Values estimated by a neural network for known or invented materials (not calculations)

ML-HSE06, on the structure from r²SCAN+rVV10 gives PtBS₃ (C2/m, monoclinic) a HSE06 electronic dielectric constant of 9.5.